A machine-learned model estimated all of the following values to approximate the stated functional; they are not calculations or measurements. Some random noise has been added.

For the beryllium–niobium complex (Be_Y–Nb_i) in cubic Y2O3 (Ia-3, No. 206), ML-HSE06 gives the binding energy (neutral pair from neutral constituents, energy released on pairing) as about 6.5 eV.
Within ML-HSE06, the association energy (energy released on pairing, with all species neutral) for single-layer MoSe<sub>2</sub> containing an extra scandium atom on the monolayer and the sodium adatom as nearest neighbours comes to about 1.4 eV.
Our ML-HSE06 estimate of the binding energy E_b for neutral pair from neutral constituents (positive if bound) for C on As's site next to interstitial W in cubic BAs (F-43m) is 2.32 eV.
For a vacancy of B next to Cl on N's site in h-BN (P63/mmc), the Eb for neutral pair from neutral constituents (energy cost of separating the pair) expected from ML-HSE06 is about 10.0 eV.
Modelling interstitial F next to interstitial Ta in cubic BAs (F-43m) with ML-HSE06, one finds that the E$_{b}$ (energy cost of separating the pair) for neutral defects is about 1.46 eV.
For a substitutional Re impurity at the B site neighboring a Nb interstitial (Re(B)–Nb(i)) in zinc-blende BAs, we find the ML-HSE06 association energy (isolated defects minus complex) for neutral pair from neutral constituents to be 0.87 eV.
In the case of Bi on O's site next to Cr on Hf's site in monoclinic HfO2 (P21/c), the binding energy (> 0 is attractive) for neutral defects from ML-HSE06 is 3.6 eV.
The ML-HSE06 data give the pairing energy for neutral defects (isolated defects minus complex) for the Pt-C pair (Pt_i–C_S) in 2H-molybdenum(IV) sulfide as 2.3 eV.
Within ML-HSE06, the binding energy of the complex (neutral defects, positive = bound) for cobalt incorporated on the lanthanum sublattice neighboring the lanthanum vacancy in rhombohedral perovskite AlLaO3 comes to -0.3 eV.
In this work, the defect-pair binding energy (all species neutral, positive for attraction) for a single scandium atom replacing Mo and oxygen on the Se sublattice on neighbouring sites in single-layer MoSe<sub>2</sub> at the ML-HSE06 level is about 0.7 eV.
The value we adopt for the ML-HSE06 binding energy (neutral defects, > 0 is attractive) of the Mn_i–N_O pair in B1 magnesia is 4.5 eV.
ML-HSE06 puts the association energy (neutral defects, isolated defects minus complex) for the Cd<sub>Ga</sub>–C<sub>i</sub> pair in monoclinic gallium oxide at 2.02 eV.
The association energy for neutral defects (positive means attraction) obtained with ML-HSE06 for a vacancy of Si next to interstitial S in beta-Si3N4 (P63/m) is 7.6 eV.
The ML-HSE06 defect binding energy (pair and separate parts all uncharged, positive means bound) for the manganese adatom directly beside one antimony atom in place of a host Se atom in single-layer WSe<sub>2</sub> is 1.7 eV.
